Machine-learning estimates (not calculations):

ML-r²SCAN shifted to the HSE06 gap run on LiLuF₄ (#62) finished: estimated onset above band gap = 0.151 eV
ML-r²SCAN+rVV10 run on ScHf₂Te₄ (#38) finished: hydrostatic bulk modulus = 63 GPa
ML-r²SCAN+SOC run on SrGaAsO (#26) finished: conduction spin splitting coefficient α = 0.1353 eV Å
ML-r²SCAN+rVV10 with HSE06 band edges run on cubic NaBr (100)/hexagonal SrCuAs (10-12) heterostructure finished: conduction offset (film less substrate) = 0.37 eV